Machine-learning estimates, not calculations

crystal; space group; system; method; result
4H-carborundum; -; Cl_C-Cl_C pair; estimated HSE06; pair binding energy for Cl_C^{×} + Cl_C^{•} → (Cl_C–Cl_C)^{•} (energy released on pairing) 1.04 eV
diamond cubic elemental silicon; -; Na_i-O_i pair; ML-HSE06; pair binding energy for E_F = E_v + E_g/2 (energy released on pairing) 0.35 eV
wurtzite GaN; P63mc; Mg on Ga's site next to a vacancy of Ga; ML-HSE06; pair binding energy for neutral pair from neutral constituents (energy released on pairing) 1.15 eV
2H-tungsten(IV) selenide; -; Hf_W-Si_W pair; estimated HSE06; pair binding energy for Hf_W′ + Si_W^{×} → (Hf_W–Si_W)′ (energy released on pairing) 0.36 eV
diamond-cubic germanium; -; Sn_Ge-F_i pair; estimated HSE06; pair binding energy for neutral pair from neutral constituents (energy released on pairing) -0.01 eV
monoclinic ZrO2; P21/c; Ag on Zr's site next to Be on Zr's site; ML-HSE06; pair binding energy for Ag_Zr′′ + Be_Zr′′ → (Ag_Zr–Be_Zr)′′′′ (energy released on pairing) 0.08 eV
low quartz (silicon(IV) oxide); -; F_O-S_O pair; estimated HSE06; pair binding energy for F_O′ + S_O^{×} → (F_O–S_O)′ (energy released on pairing) 0.72 eV
2H-aluminium nitride; -; O_N-Zr_Al pair; estimated HSE06; pair binding energy for O_N′ + Zr_Al′ → (O_N–Zr_Al)′′ (energy released on pairing) 1.5 eV
rutile tin(IV) oxide; -; Mg_Sn-V_O pair; surrogate HSE06; pair binding energy for Mg_Sn′ + V_O^{••} → (Mg_Sn–V_O)^{•} (energy released on pairing) 1.69 eV
β-trisilicon tetranitride; -; B_Si-Se_N pair; surrogate HSE06; pair binding energy for E_F = E_v + E_g/2 (energy released on pairing) 1.69 eV
zinc-blende indium monophosphide; F-43m; B_In-V_In pair; estimated HSE06; pair binding energy for B_In^{×} + V_In′ → (B_In–V_In)′ (energy released on pairing) 0.2 eV
zinc-blende gallium monophosphide; F-43m; B_Ga-Cd_Ga pair; ML-predicted HSE06; pair binding energy for B_Ga^{×} + Cd_Ga′ → (B_Ga–Cd_Ga)′ (energy released on pairing) 0.13 eV